Machine-learning estimates, not calculations

We ran estimated r2SCAN+rVV10 on cubic HfRu(110) grown on hexagonal TaSi2(10-11) and found that its work of separation is 4.19 J/m².
We ran estimated r2SCAN+rVV10 on tetragonal TaO2(100) grown on tetragonal FeNi(100) and found that its work of separation is 1.97 J/m².
We ran estimated r2SCAN+rVV10 on P63/mmc Re(10-10) on I41/amd ThCl4(101) (remark: this method failed a lab check: work of separation) and found that its work of separation is 0.71 J/m².
We ran estimated r2SCAN+rVV10 on trigonal SrMg2N2(0001) grown on cubic ZnSe2(110) and found that its work of separation is 1.2 J/m².
When hexagonal ZnO(10-10) grown on monoclinic InNbO4(010) is calculated with estimated r2SCAN+rVV10, the work of separation is 1.78 J/m².
When cubic Pb(111) grown on cubic Sc3InN(111) is calculated with estimated r2SCAN+rVV10, the work of separation is 1.88 J/m².
When RuAl(110) bonded to B-terminated Mo2B(001) is calculated with estimated r2SCAN+rVV10 (remark: this method has passed no lab check, and failed one on pairs that react), the work of separation is 4.48 J/m².
When tetragonal AlInAs2(001) [zincblende (100)] grown on cubic GaSb(100) is calculated with estimated r2SCAN+rVV10, the work of separation is 1.94 J/m².
When P42/mnm MnF2(100) on I4/mmm Sr4As2O(101) is calculated with estimated r2SCAN+rVV10, the work of separation is 1.21 J/m².
We ran estimated r2SCAN+rVV10 on cubic PrHg(110) grown on cubic TiIr3(111) and found that its work of separation is 3.23 J/m².
When cubic RuAl(111) grown on monoclinic Hf2Te(001) is calculated with estimated r2SCAN+rVV10, the work of separation is 2.79 J/m².
When Pnnm NiSb2(010) on Cc Cu2SnS3(010) is calculated with estimated r2SCAN+rVV10 (remark: this method failed a lab check: work of separation), the work of separation is 1.21 J/m².